Output of a DFT surrogate for possibly hypothetical materials (not simulated directly)

Ba6BC3Br9N6 [C2/m] was studied in ML-HSE06 hybrid DFT, where its estimated VBM–CBM gap equals 5.46 eV. Within ML-r2SCAN+rVV10, orthorhombic As2Rh (011) [Pnnm] is found to have an E_vac − E_F of 4.99 eV. Within ML-r2SCAN meta-GGA, rhombohedral Ga4Ni2RhY [R-3m] is found to have an estimated VBM–CBM gap of 0.00 eV. hexagonal CuKS (11-20) [P63/mmc] was studied in ML-r2SCAN+rVV10, where its surface formation energy equals 0.54 J/m².